Estimated by a model fitted to DFT

Task: estimate the ML-estimated r²SCAN+rVV10 result for CrB4(001)/TaN(10-10) [P-6m2].
Answer: work of separation per unit area 2.82 J/m^2

Task: estimate the ML-estimated r²SCAN+rVV10 result for HfH2(101)/Y2BiO2(101).
Answer: work of separation per unit area 1.27 J/m^2

Q: What does ML-estimated r²SCAN+rVV10 give for LaTe(100)/PrBr3(11-20) (remark: this method failed a lab check: work of separation)?
A: The work of separation per unit area is 0.48 J/m^2.

Q: What does ML-estimated r²SCAN+rVV10 give for RbF(100)/AlInN2(110) [wurtzite (10-10)]?
A: The work of separation per unit area is 0.84 J/m^2.

Q: What does ML-estimated r²SCAN+rVV10 give for Ir2Si(010)/LiGa(110)?
A: The work of separation per unit area is 3.19 J/m^2.

Q: What does ML-estimated r²SCAN+rVV10 give for Os(0001)/MnAs(10-10)?
A: The work of separation per unit area is 2.99 J/m^2.

Q: What does ML-estimated r²SCAN+rVV10 give for CuAu3(111)/Ba3V2O8(0001) (remark: this method failed a lab check: work of separation)?
A: The work of separation per unit area is 0.54 J/m^2.

Q: What does ML-estimated r²SCAN+rVV10 give for PtSi(011)/Ca2SnO4(010) (remark: this method failed a lab check: work of separation)?
A: The work of separation per unit area is 2.14 J/m^2.